ML estimates (not simulated directly):

formula  symmetry  functional  elastic stiffness constant C33 [GPa]
Sr6Sb14Pt3Rh4  P2/m  ML-r2SCAN meta-GGA  118
ordered CdSi0.5Sn0.5Ag2Te2Se2  P1  ML-r2SCAN+rVV10  60
Ba3Ag2Sn4  C2/m  ML-r2SCAN meta-GGA  69
Y6Mg8Mn3Se18S2  I-42m  ML-r2SCAN+rVV10 and PBEsol+U  95
Ca2TiInC  P4/mmm  ML-r2SCAN meta-GGA  170
In3Rh2Sn4  C2/m  ML-r2SCAN meta-GGA  116
FeCoGe2  C2/m  ML-r2SCAN meta-GGA  256
PtMn2Cr3(PO4)6  R3  ML-r2SCAN+U  220
CaTi4(AsS4)6  R-3  ML-r2SCAN meta-GGA  47
Ca2La9Y4Mg5  Immm  ML-r2SCAN meta-GGA  54
ordered Sr0.5Ca0.5YO2  P2/m  ML-r2SCAN+rVV10  225
SrGaSbO5  P-1  ML-r2SCAN meta-GGA  214
Ge2Fe3V(PO4)6  P1  ML-r2SCAN+U  166
AgBi4SbTe2S3Cl6  P3m1  ML-r2SCAN+rVV10  24
Hf8Sc6GaSnN10  I4mm  ML-r2SCAN meta-GGA  305
Ti3Ni4Pd  Imm2  ML-r2SCAN meta-GGA  278